Surrogate-model predictions

ML-predicted r2SCAN+rVV10 run on TaNi3(010)/RuO2(101) finished: ideal work of separation = 4.09 J/m²
ML-predicted r2SCAN+rVV10 run on ScPt(110)/InSb(110) (remark: this method failed a lab check: work of separation) finished: ideal work of separation = 1.57 J/m²
ML-predicted r2SCAN+rVV10 run on VNi3(112)/hexagonal Co(0001) finished: ideal work of separation = 5.29 J/m²
ML-predicted r2SCAN+rVV10 run on Ni(111)/TaSi2(10−11) (remark: this method has passed no lab check, and failed one on pairs that react) finished: ideal work of separation = 4.19 J/m²